Surrogate-model predictions

At the surrogate r2SCAN+rVV10 level, the zircon-type TaBO$_{4}$(100)/cubic Ag$_{3}$PO$_{4}$(110) interface shows an ideal work of separation (W$_{sep}$) of 0.88 J m-2.
At the surrogate r2SCAN+rVV10 level, the L12 CuAu$_{3}$(111)/trigonal GaAsO$_{4}$(0001) interface (remark: this method failed a lab check: work of separation) shows an ideal work of separation (W$_{sep}$) of 1.19 J m-2.
According to surrogate r2SCAN+rVV10, C2/m Pt3Si(110) on Im-3m Nb(111) has an ideal work of separation (W$_{sep}$) of 4.85 J m-2.
At the surrogate r2SCAN+rVV10 level, the tetragonal CuBSe$_{2}$(101)/kesterite Cu$_{2}$ZnSnS$_{4}$(100) interface shows an ideal work of separation (W$_{sep}$) of 1.11 J m-2.
According to surrogate r2SCAN+rVV10, the cubic TiRu(100)/trigonal InSiTe$_{3}$(0001) interface (remark: this method failed a lab check: work of separation) has an ideal work of separation (W$_{sep}$) of 2.23 J m-2.
According to surrogate r2SCAN+rVV10, the trigonal IrGe$_{4}$(0001)/trigonal HfS$_{2}$(0001) interface (remark: this method failed a lab check: work of separation) has an ideal work of separation (W$_{sep}$) of 0.72 J m-2.
According to surrogate r2SCAN+rVV10, the rutile RuO$_{2}$(100)/monoclinic As$_{2}$Se$_{3}$(010) interface (remark: this method failed a lab check: work of separation) has an ideal work of separation (W$_{sep}$) of 0.45 J m-2.
According to surrogate r2SCAN+rVV10, the cubic ScPt(110)/fcc Rh(111) interface has an ideal work of separation (W$_{sep}$) of 4.27 J m-2.
According to surrogate r2SCAN+rVV10, I-42d CdGeAs2(100) on I-42d AgInSe2(103) has an ideal work of separation (W$_{sep}$) of 0.79 J m-2.
At the surrogate r2SCAN+rVV10 level, the In(101)/Bi$_{2}$O$_{3}$(010) interface (remark: this method failed a lab check: a work of adhesion's change between two substrates) shows a separation work of 0.59 J m-2.
According to surrogate r2SCAN+rVV10, the orthorhombic Ge$_{2}$ON$_{2}$(110)/foordite SnNb$_{2}$O$_{6}$(100) interface has an ideal work of separation (W$_{sep}$) of 1.29 J m-2.
At the surrogate r2SCAN+rVV10 level, the cubic FeNi$_{3}$(110)/cubic CoCr$_{2}$O$_{4}$(110) interface (remark: this method failed a lab check: work of separation) shows an ideal work of separation (W$_{sep}$) of 1.8 J m-2.
At the surrogate r2SCAN+rVV10 level, the monoclinic Ta$_{2}$Te$_{3}$(20$\bar{1}$)/rhombohedral MgAl$_{2}$Se$_{4}$(0001) interface (remark: this method failed a lab check: work of separation) shows an ideal work of separation (W$_{sep}$) of 0.22 J m-2.
At the surrogate r2SCAN+rVV10 level, the α-Al(100)/orthorhombic InVO$_{4}$(010) interface (remark: this method failed a lab check: work of separation) shows an ideal work of separation (W$_{sep}$) of 1.69 J m-2.
According to surrogate r2SCAN+rVV10, P4/mbm Hf3Si2(110) on P-6m2 ZrTe(10-10) has an ideal work of separation (W$_{sep}$) of 2.1 J m-2.
At the surrogate r2SCAN+rVV10 level, the tetragonal Ta$_{2}$Ni(101)/tetragonal CuGaS$_{2}$(101) interface (remark: this method failed a lab check: work of separation) shows an ideal work of separation (W$_{sep}$) of 2.88 J m-2.
According to surrogate r2SCAN+rVV10, Tl(0001) on In2O3(11−20) (corundum structure) (remark: this method failed a lab check: a work of adhesion's change between two substrates) has a separation work of 0.79 J m-2.
At the surrogate r2SCAN+rVV10 level, Pnma NiSi(001) on F-43m LiZnN(110) (remark: this method failed a lab check: work of separation) shows an ideal work of separation (W$_{sep}$) of 3.34 J m-2.
At the surrogate r2SCAN+rVV10 level, the α-W(110)/tetragonal MoO$_{2}$(100) interface shows an ideal work of separation (W$_{sep}$) of 3.27 J m-2.
According to surrogate r2SCAN+rVV10, the cubic LuMg(100)/PuBr3-type DyCl$_{3}$(001) interface (remark: this method failed a lab check: work of separation) has an ideal work of separation (W$_{sep}$) of 1.48 J m-2.
According to surrogate r2SCAN+rVV10, the cubic PrB$_{6}$(111)/cubic CsF(100) interface (remark: this method failed a lab check: work of separation) has an ideal work of separation (W$_{sep}$) of 0.44 J m-2.
According to surrogate r2SCAN+rVV10, the chalcopyrite AgAlTe$_{2}$(101)/cubic PbTe(110) interface has an ideal work of separation (W$_{sep}$) of 0.45 J m-2.
According to surrogate r2SCAN+rVV10, Nb(110) on Ga2O3(0001) (corundum structure) (remark: this method failed a lab check: a work of adhesion's change between two substrates) has a separation work of 1.94 J m-2.
At the surrogate r2SCAN+rVV10 level, the hexagonal AuSn(10$\bar{1}$1)/bcc Nb(111) interface shows an ideal work of separation (W$_{sep}$) of 3.41 J m-2.